# Predictions of a model fitted to DFT for real and hypothetical materials

[an ML model of a dielectric-dependent hybrid + SOC] β-Al1.5In0.25Ga0.25O3–β-Al0.75In0.5Ga0.75O3 heterointerface on β-Al0.5Ga1.5O3(010) (remark: this method failed a lab check): conduction band step from β-Al1.5In0.25Ga0.25O3 to β-Al0.75In0.5Ga0.75O3 = -1.08 eV
[an ML model of a dielectric-dependent hybrid + SOC] Bi0.5La0.5ScO3–SrSnO3 heterointerface on SrTiO3(001) (remark: this method failed a lab check): conduction band step from La0.5Bi0.5ScO3 to SrSnO3 = -0.72 eV
[an ML model of a dielectric-dependent hybrid + SOC] PbTiO3–LaScO3 heterointerface on PrScO3(001) (remark: this method failed a lab check): conduction band step from PbTiO3 to LaScO3 = 2.78 eV
[an ML model of a dielectric-dependent hybrid + SOC] Sr0.5Pb0.5ZrO3/Ba0.5Ca0.5Zr0.25Hf0.75O3 on LaScO3(001) (remark: this method failed a lab check): conduction band step from Sr0.5Pb0.5ZrO3 to Ba0.5Ca0.5Zr0.25Hf0.75O3 = 0.34 eV
[an ML model of a dielectric-dependent hybrid + SOC] KTaO3–CaTi0.75Hf0.25O3 heterointerface on AgNbO3(001) (remark: this method failed a lab check): conduction band step from KTaO3 to CaHf0.25Ti0.75O3 = 0.33 eV
[an ML model of a dielectric-dependent hybrid + SOC] β-Ga1.5In0.5O3–β-Al0.25In0.25Ga1.5O3 heterointerface on β-In0.25Ga1.75O3(010) (remark: this method failed a lab check): conduction band step from β-In0.5Ga1.5O3 to β-Al0.25In0.25Ga1.5O3 = 0.43 eV
[an ML model of a dielectric-dependent hybrid + SOC] PbTiO3–YAlO3 heterointerface on KTaO3(001) (remark: this method failed a lab check): conduction band step from PbTiO3 to YAlO3 = 3.10 eV
[an ML model of a dielectric-dependent hybrid + SOC] BaSn0.25Hf0.75O3–PbTiO3 heterointerface on BaZr0.75Sn0.25O3(001) (remark: this method failed a lab check): conduction band step from BaHf0.75Sn0.25O3 to PbTiO3 = -2.47 eV
[an ML model of a dielectric-dependent hybrid + SOC] β-Al2Po3–β-In0.25Al0.75GaO3 heterointerface on β-Al0.5Ga1.5O3(010) (remark: this method failed a lab check): conduction band step from β-Al2Po3 to β-Al0.75In0.25GaO3 = 0.73 eV
[an ML model of a dielectric-dependent hybrid + SOC] PbHf0.75Sn0.25O3/KNbO3 on KNbO3(001) (remark: this method failed a lab check): conduction band step from PbHf0.75Sn0.25O3 to KNbO3 = -0.91 eV
[an ML model of a dielectric-dependent hybrid + SOC] PbTi0.75Zr0.25O3–BiSc0.75Al0.25O3 heterointerface on SrTiO3(001) (remark: this method failed a lab check): conduction band step from PbZr0.25Ti0.75O3 to BiAl0.25Sc0.75O3 = 0.87 eV
[an ML model of a dielectric-dependent hybrid + SOC] β-In0.5Al1.5O3–β-Ga1.25Al0.75O3 heterointerface on β-Al0.5Ga1.5O3(001) (remark: this method failed a lab check): conduction band step from β-Al1.5In0.5O3 to β-Al0.75Ga1.25O3 = -0.12 eV